Compound & Space group & Functional & Remark & Predicted energy band gap [eV] \\
\hline
Na$_2$CaBe$_2$F$_8$ & R-3m, No. 166 & ML-HSE06 & - & 9.66 \\
Cs$_2$MnS$_2$ & Ibam, No. 72 & ML-HSE06 & - & 3.46 \\
HoCuMgSe$_3$ & R-3m, No. 166 & ML-HSE06 & 4f levels left out & 2.00 \\
V2SiC & P63/mmc & ML-HSE06 & - & 0.00 \\